Formula, Symmetry, Theory, Estimated energy gap [eV]
Ba3 Nb2 O14 Te1 Zn3, "P-1, #2", ML-GW (G0W0@r²SCAN), 5.29
PtGeO4, I41md, ML-HSE, 2.54
Cr3 Ga13 O33 Sb6, "Pna21, #33", ML-HSE, 1.99
Li2HfI6, P42/mnm, ML-HSEsol, 2.70